Estimates, from a fitted model

# ML-estimated band gap [electron volts]; ML-estimated Debye temperature Θ_D [kelvin]
SrBi3F11, 4.68 270
Bi3Sb2NO11, 3.01 280
Ta6Co3C6O20F8, 3.08 320
Lu0.55Er0.45VO4, 3.64 410
SnBi0.2Sb1.8Te4, 0.32 170
Ca3ZrTe4SO16, 4.21 310
Rb2P2S5.95Co0.05, 2.43 170
CsPr2CuTe0.32S3.68, 1.70 240